Learned estimates of DFT results for materials that may not exist (not simulated directly).

- Sn6ReTa3Ba6Sb4 [R3m]: ML-r2SCAN+rVV10 cohesive energy with spin-orbit coupling 4.22 eV/atom
- PtRb2Te3O12 [R-3m]: ML-r2SCAN shifted to the HSE06 gap refractive index at 589 nm (along c) 2.03
- Au5GaInMgLa [Pmmn]: ML-r²SCAN colour CIELAB (L*) 85.6
- Ga2La2SrO7 [I4/mmm], at T = 300 K: ML-r²SCAN four phonon percent of heat carrying phonons scattering 15.4
- PdCaTeO6 [P-31c]: ML-r²SCAN hole polaron binding 248 meV
- NiTl2Ge2O6 [R-3]: ML-r2SCAN+U+rVV10 magnon bandwidth 3.6 meV
- BeMgGe2As4 [I-4]: ML-r²SCAN vibrational free energy (200 K) 22.1 meV/atom
- SbSI [P21/c]: ML-r2SCAN with spin–orbit coupling valence spin splitting 0.00 meV
- HSbTeO6 [P-31c]: ML-r2SCAN shifted to the HSE06 gap direct absorption at 589 nm 0.0 per μm
- CoC3 [R-3m]: ML-r²SCAN elastic constant (C33) 435 GPa
- MgTiC2O6 [R-3]: ML-r²SCAN electron mass (along c) 18.0 m_e
- Sr4Al4WO13 [P21]: ML-r2SCAN shifted to the HSE06 gap refractive index at long wavelengths 1.73
- ZnMgS2 [P-4m2]: ML-B3LYP, of the electrons alone, at long wavelengths refractive index 2.10
- GeTa3S8 [Imm2]: ML-r2SCAN+rVV10 cohesive energy 5.43 eV/atom
- In0.4375Ga0.5625As0.5625P0.4375/In0.4375Al0.125Ga0.4375P, (110) orientation, at the in-plane lattice constant of GaAs: ML-HSE06 with spin–orbit coupling predicted first layer's gap 1.31 eV
- cubic TbHg (100) on top of orthorhombic Rb2Se3 (010): ML-r2SCAN+rVV10 with HSE06 band edges (remark: this method failed a lab check; 4f levels left out) hole barrier 1.28 eV